ML-r²SCAN+rVV10 gives TlKSe2 (#189) a hole eff. mass of 1.23 m_e.
ML-DFT (r2SCAN) gives melt-quenched amorphous Ta0.45Te0.43Ti0.12O2.23 (remark: a learned potential made the glass) a static dielectric constant ε_0 of 21.4.